Machine-learning estimates, not calculations

ML-predicted HSE06 run on wurtzite GaN, 1NN complex of substitutional Ge on the Ga site with one Fe atom in an interstitial position (remark: shallow levels aren't counted) finished: transition level above valence band (+3/+2) = 0.34 eV
estimated HSE06 run on Si2N2O (space group Cmc21), Al_Si-Ni_i pair (remark: shallow levels aren't counted) finished: thermodynamic charge transition level (-1/-3) from the valence band = 6.57 eV
ML-estimated HSE06 run on wurtzite AlN (space group P63mc), vacancy left by a missing Al atom immediately neighbouring Sn substituting for Al (remark: shallow levels aren't counted) finished: ε(+2/+1) above the valence band maximum = 0.22 eV
ML-estimated HSE06 run on HfO2 (space group Pca21), Li_i-Ni_i pair (remark: shallow levels aren't counted) finished: transition level above valence band (+1/0) = 5.09 eV